Estimates, from a fitted model

# ML-estimated band gap [eV]; ML-estimated highest phonon frequency [THz]
Li5N3O3 = 2.70 41
Zn5O10As2 (P-1) = 4.17 27
FK0.06Rb0.94 = 9.98 5.7
strontium chromium sulfide Sr2CrS5 (Pna2_1) = 1.35 15
Al2Ba3H12O12 = 5.71 99
YbTa2S4 = 0.62 12
tungsten tin sulfide W0.95Sn0.05S2 = 1.98 14
In3NiCd2AgS8 = 1.59 11
iridium gallium selenide Ir0.201Ga0.469Se2 = 1.46 8.8
Sm4Zr(SeO)4 = 1.26 15
potassium mercury selenide K2Hg3Se4 = 1.86 6.6
neodymium zinc silver telluride NdZnAgTe3 (Cmcm) = 1.06 5.0
RePOBr8 = 1.65 23
Li0.9Ag0.1TiS2 = 0.56 13
iron bismuth oxide Fe0.73Bi4.27O7 = 2.03 19
WS1.9Se0.1 = 2.03 14
TeO (tellurium(II) oxide) = 2.18 16
Se0.1Li0.9P = 1.73 15
sodium magnesium vanadium sulfide NaMgVS4 = 1.69 15
lanthanum technetium oxide La2Tc2O7 = 1.22 22
W0.94Mo0.06S2 = 2.08 14
Ag2Te4Zn3 = 1.65 5.7
RuAsS0.4Se0.6 = 1.01 12
MnSr2TeO6 = 2.88 22